Learned estimates of DFT results for possibly hypothetical materials (not simulated directly).

When CaGa2S4 [I-4m2] is calculated with ML-DFT (r2SCAN), the Young's modulus is 58 GPa.